Surrogate-model predictions

Calculations on vanadium hopping between interstitial positions in tetragonal zirconium(IV) oxide [P42/nmc] (q = +5) with ML-predicted DFT-r2SCAN yield a migration barrier of 2.38 eV. With surrogate HSE06, we obtain for vacancy-mediated S diffusion in SiC [P63mc] (4H, on Si's site, paired with a vacancy of Si, charge -1) a migration energy of 4.76 eV. Calculations on the interstitial Bi atom, q = +5 in Al2O3 (θ-phase) with surrogate r2SCAN yield a long-range migration barrier of 2.43 eV. With ML-predicted r2SCAN, we obtain for Zr_i [+1] in diamond an activation energy for migration of 2.48 eV. Calculations on the Cu_N-V_N pair in WC-type TaN with ML-predicted r2SCAN yield a migration barrier of 4.59 eV. With surrogate r2SCAN, we obtain for Sb interstitial in the +3 charge state in Cu2O [Pn-3m] (cuprite) a diffusion barrier of 1.07 eV. With surrogate r2SCAN, we obtain for La on interstitial sites, q = +3 in zinc-blende GaP an energy barrier for diffusion (excluding formation) of 1.39 eV. With ML-predicted r2SCAN, we obtain for the -2 state of the Re_Ca-V_Ca pair in CaF2 (fluorite-type) a migration energy of 2.44 eV. With estimated r2SCAN, we obtain for Te_Co–V_Co pair in Co [P63/mmc] (hcp) a migration enthalpy of 0.98 eV. With surrogate HSE06, we obtain for interstitial Ca diffusion in CdTe [F-43m] (zinc-blende, charge +2) a diffusion barrier of 0.98 eV. Calculations on vanadium diffusing interstitially in wurtzite ZnO (q=+5) with ML-estimated r2SCAN yield a migration barrier of 1.54 eV. Calculations on Ni atom at an interstitial site in charge state +4 in TiO2 (rutile) with ML-r2SCAN yield a diffusion barrier of 2 eV.